{"compound": "C₉H₁₃Cl₂NO₂", "space_group": "P2₁, No. 4", "method": "ML-r2SCAN+rVV10", "CBM effective mass [m_e]": 7.1}
{"compound": "Sc₂MnNi₂RhF₁₈", "space_group": "P-1, No. 2", "method": "ML-r2SCAN+U", "CBM effective mass [m_e]": 15.0}
{"compound": "CdLa2Te4", "space_group": "P2/m", "method": "ML-r2SCAN+rVV10", "CBM effective mass [m_e]": 0.42}
{"compound": "CaY3AlS7", "space_group": "P63", "method": "ML-r2SCAN", "CBM effective mass [m_e]": 1.27}
{"compound": "BeSi₂Sb₂", "space_group": "C2, No. 5", "method": "ML-r2SCAN+rVV10", "CBM effective mass [m_e]": 0.35}
{"compound": "TlTaCl₆", "space_group": "C2/c, No. 15", "method": "ML-r2SCAN+rVV10", "CBM effective mass [m_e]": 2.42}
{"compound": "Mn3H4As2O8", "space_group": "P-3", "method": "ML-r2SCAN+U", "CBM effective mass [m_e]": 0.68}
{"compound": "Cs₂AlHF₄", "space_group": "P4/mmm, No. 123", "method": "ML-r2SCAN", "CBM effective mass [m_e]": 1.05}
{"compound": "SnGe₂Pt₆O₁₈", "space_group": "Pbcn, No. 60", "method": "ML-r2SCAN", "CBM effective mass [m_e]": 0.91}
{"compound": "ZnIn₂Te₃S", "space_group": "P1, No. 1", "method": "ML-r2SCAN+rVV10", "CBM effective mass [m_e]": 0.180}
{"compound": "C₄H₁₀Cl₂MnN₂", "space_group": "C2/c, No. 15", "method": "ML-r2SCAN+rVV10", "CBM effective mass [m_e]": 12.3}
{"compound": "C₁₁H₁₉ClN₂Au", "space_group": "P-1, No. 2", "method": "ML-r2SCAN+rVV10", "CBM effective mass [m_e]": 4.4}
{"compound": "Cs₃HICl", "space_group": "P312, No. 149", "method": "ML-r2SCAN+rVV10", "CBM effective mass [m_e]": 0.64}
{"compound": "BiSb₃Se₆", "space_group": "R3m, No. 160", "method": "ML-r2SCAN", "CBM effective mass [m_e]": 0.197}
{"compound": "AgCO₂F₂", "space_group": "P2₁/c, No. 14", "method": "ML-r2SCAN", "CBM effective mass [m_e]": 3.8}
{"compound": "GeSb₂Se₄", "space_group": "R3m, No. 160", "method": "ML-r2SCAN", "CBM effective mass [m_e]": 0.237}
{"compound": "CsRbSmYS₄", "space_group": "Pmma, No. 51", "method": "ML-r2SCAN+rVV10", "CBM effective mass [m_e]": 0.56}
{"compound": "Mn₁₅VFeO₂₀", "space_group": "Pnc2, No. 30", "method": "ML-r2SCAN+U+rVV10", "CBM effective mass [m_e]": 1.91}
{"compound": "Rb₂GeCl₄", "space_group": "Pnma, No. 62", "method": "ML-r2SCAN+rVV10", "CBM effective mass [m_e]": 1.32}
{"compound": "Mg₄Sc₈CdRu₂Se₂₁", "space_group": "P2₁/c, No. 14", "method": "ML-r2SCAN+rVV10", "CBM effective mass [m_e]": 2.9}
{"compound": "C₁₆H₁₆N₂O₃S", "space_group": "P-1, No. 2", "method": "ML-r2SCAN+rVV10", "CBM effective mass [m_e]": 7.7}
{"compound": "CsRbPdBr4", "space_group": "Pmmm", "method": "ML-r2SCAN+rVV10", "CBM effective mass [m_e]": 0.93}
{"compound": "C₁₄H₁₆N₁₄Zn", "space_group": "C2/m, No. 12", "method": "ML-r2SCAN+rVV10", "CBM effective mass [m_e]": 7.0}
{"compound": "CsAsP₂O₈", "space_group": "P-3, No. 147", "method": "ML-r2SCAN", "CBM effective mass [m_e]": 1.48}
{"compound": "Li₆CaBiBr₁₀Cl", "space_group": "R-3, No. 148", "method": "ML-r2SCAN+rVV10", "CBM effective mass [m_e]": 1.40}
{"compound": "Ba₃BeAs₂O₉", "space_group": "P-3m1, No. 164", "method": "ML-r2SCAN", "CBM effective mass [m_e]": 0.257}
{"compound": "CaSnF6", "space_group": "P-31c", "method": "ML-r2SCAN", "CBM effective mass [m_e]": 0.75}
{"compound": "GeBi2Po2S2", "space_group": "R-3m", "method": "ML-r2SCAN+rVV10", "CBM effective mass [m_e]": 0.111}
{"compound": "AgCr(SO₄)₂", "space_group": "C2/m, No. 12", "method": "ML-r2SCAN+U", "CBM effective mass [m_e]": 10.0}
{"compound": "Ba₂FeH₆", "space_group": "Fm-3m, No. 225", "method": "ML-r2SCAN", "CBM effective mass [m_e]": 1.32}
{"compound": "Cs2K2OsO4", "space_group": "C2/m", "method": "ML-r2SCAN", "CBM effective mass [m_e]": 12.4}
{"compound": "AsSCl", "space_group": "P21/m", "method": "ML-r2SCAN+rVV10", "CBM effective mass [m_e]": 0.60}